Rough figures, taken from calculations and perturbed at random

compound & system & method & remark & result \\
\hline
germanium & gallium atom occupying a germanium site paired with gallium at a germanium site & approximate HSE06 & Ga_Ge–Ga_Ge(-1) may not be converged & thermodynamic charge transition level (-1/-2) from the valence band 0.34 eV \\
polar orthorhombic HfO2 & Si_Hf substitution next to Ti at a Hf site & approximate HSE06 & - & depth of the -2/-3 level below the CBM 0.88 eV \\